All values below are estimates from a machine-learned model of what the named method would give, not calculations or measurements. Some random noise has been added.

The estimated DFT-HSE06 Eb (positive = bound) for neutral defects for a Pd substitutional adjacent to a Pd substitutional in diamond cubic Si is 0.84 eV.
Based on estimated r2SCAN+rVV10, the impurity-modified work of separation for In(101) in contact with LiF(001) (rock salt type) across an interface containing 5.4 Cl atoms per square nanometre (remark: this method failed a lab check: a work of adhesion's change between two substrates) is estimated at 0.3 J m-2.
Next is the Sn(100)/TaN(110) (rock salt structure) boundary decorated with Cl impurities at 4.9e14 cm⁻² (remark: this method has passed no lab check, and failed one on pairs that react), where estimated r2SCAN+rVV10 puts the work of separation (relaxed, with the impurity staying on whichever surface gives the lower energy) at about 0.46 J m-2.
System: the complex formed when an interstitial Cu atom joins the ZnV cluster in diamond cubic Si (Fd-3m); functional: estimated DFT-HSE06; interstitial trapping energy (energy before capture minus energy after, neutral charge states throughout): 2.79 eV.
System: In(101) on Hf-terminated SrHfO₃(101) (orthorhombic perovskite type) with Cl at a dose of 6.0e14 cm^-2 trapped beneath the film (remark: this method failed a lab check: a work of adhesion's change between two substrates); functional: estimated r2SCAN+rVV10; work of separation: 1.4 J m-2.
In this work, the capture energy (drop in energy on adding one neutral interstitial to the neutral cluster) for a vacancy decorated with four Ge on adjacent substitutional sites in silicon-I with Nb at an interstitial site attached at the estimated DFT-HSE06 level is about 2.63 eV.
Within the estimated DFT-HSE06 approximation, the total binding energy (fully separated minus clustered, neutral charge states throughout) for a vacancy decorated with one N and two In on adjacent substitutional sites in diamond cubic Si (Fd-3m) takes the value 5.41 eV.
For the complex binding energy (isolated defects minus complex) for neutral pair from neutral constituents of the V_O-W_i complex in cuprite (dicopper oxide), estimated DFT-HSE06 yields 0.78 eV.
With estimated DFT-HSE06, the association energy (neutral defects, isolated defects minus complex) for the cobalt-indium pair (CoSi–InHf) in hafnon (hafnium silicate) is about 1.26 eV.
In estimated DFT-HSE06, the pairing energy for neutral pair from neutral constituents (positive = bound) associated with a Ni–Zr defect pair (Ni(i)–Zr(i)) in B4 OZn is 0.79 eV.
We consider the complex formed by a vacant As site and N at the As position in B3 aluminum arsenide, for which the estimated DFT-HSE06 pair binding energy (neutral pair from neutral constituents, isolated defects minus complex) is about 0.7 eV.
